ML-DFT (r2SCAN) predicts that Mg3AcH9 in Cm, no. 8 has an estimated smallest direct gap of 3.54 eV. ML-r²SCAN+rVV10 gives Rb3LaTb2S6 in C2/m, no. 12 (remark: 4f levels left out) an estimated smallest direct gap of 3.02 eV. ML-r²SCAN+rVV10 predicts that HfBe2Ag4PdSe8 in P-1, no. 2 has an estimated smallest direct gap of 0.40 eV. ML-hybrid DFT (HSE06) predicts that Cs6Ra6Np2AsO18 in C2/m, no. 12 has an estimated smallest direct gap of 2.85 eV. ML-r²SCAN+U predicts that Pu3Mn2PO10 in Cmc2_1, no. 36 has an estimated smallest direct gap of 0.80 eV. ML-hybrid DFT (HSE06) gives MgZn7Co9Sn7O32 in P-1 an estimated smallest direct gap of 2.48 eV. ML-hybrid DFT (HSE06) predicts that Rb2Ca4La3H19 in C2 has an estimated smallest direct gap of 3.38 eV. ML-hybrid DFT (HSE06) predicts that K18BiAs5 in Cm, no. 8 has an estimated smallest direct gap of 0.79 eV. ML-r²SCAN+U predicts that MnZr(AsO4)2 in I-4m2, no. 119 has an estimated smallest direct gap of 3.22 eV. ML-r²SCAN+rVV10 predicts that Li10ZnGeSi4Te4Se12 in C2 has an estimated smallest direct gap of 2.05 eV. ML-hybrid DFT (HSE06) predicts that NaMgAs in P4/nmm, no. 129 has an estimated smallest direct gap of 1.88 eV. ML-DFT (r2SCAN) predicts that MgHgV2O7 in P-1, no. 2 has an estimated smallest direct gap of 2.68 eV. ML-DFT (r2SCAN) predicts that Rb4BeZnH8 in Cc has an estimated smallest direct gap of 4.27 eV. ML-DFT (r2SCAN) gives Zr2GeN4 in P2_12_12_1, no. 19 an estimated smallest direct gap of 1.99 eV. ML-hybrid DFT (HSE06) predicts that CaHoV2O6 in Pc, no. 7 (remark: 4f levels left out) has an estimated smallest direct gap of 1.74 eV. ML-r²SCAN+rVV10 predicts that GaSnTaO6 in P-1, no. 2 has an estimated smallest direct gap of 3.42 eV. ML-r²SCAN+rVV10 predicts that YBiSe3 in R3m, no. 160 has an estimated smallest direct gap of 1.44 eV. ML-hybrid DFT (HSE06) gives Li6HgGe3Te2Se4S4 in P1 an estimated smallest direct gap of 2.48 eV. ML-hybrid DFT (HSE06) predicts that SrCaZrWO7 in I-4c2, no. 120 has an estimated smallest direct gap of 3.89 eV. ML-hybrid DFT (HSE06) gives BeCd2Ga6Te2P8 in Cmc2_1, no. 36 an estimated smallest direct gap of 1.50 eV. ML-DFT (r2SCAN) gives K7BaBi2La15O30 in R32, no. 155 an estimated smallest direct gap of 3.15 eV. ML-hybrid DFT (HSE06) gives GaSCl in Pca21 an estimated smallest direct gap of 4.48 eV. ML-hybrid DFT (HSE06) predicts that SrOs2Se6 in Cmc2_1, no. 36 has an estimated smallest direct gap of 1.32 eV. ML-GW (G0W0@r²SCAN) predicts that TeSe2O6 in Pmc2_1, no. 26 has an estimated smallest direct gap of 4.26 eV. ML-hybrid DFT (HSE06) gives Zn2Fe2O7 in Imma, no. 74 an estimated smallest direct gap of 1.02 eV. ML-hybrid DFT (HSE06) predicts that CaCoC2O6 in C2/c, no. 15 has an estimated smallest direct gap of 4.88 eV. ML-hybrid DFT (HSE06) predicts that C4H6Br4Cu4N4 in P2_1/c, no. 14 has an estimated smallest direct gap of 1.54 eV. ML-hybrid DFT (HSE06) gives C10H17Cl5OSbAs2 in P-1, no. 2 an estimated smallest direct gap of 3.40 eV. ML-hybrid DFT (HSE06) gives Fr3GaF6 in Fm-3m an estimated smallest direct gap of 7.49 eV. ML-hybrid DFT (HSE06) gives HfP2O8 in C2/m an estimated smallest direct gap of 4.67 eV. ML-r²SCAN+U predicts that Ga2Mo3O11 in Cmm2, no. 35 has an estimated smallest direct gap of 1.79 eV. ML-DFT (r2SCAN) predicts that Li2ZnIrF8 in Cmmm has an estimated smallest direct gap of 0.54 eV.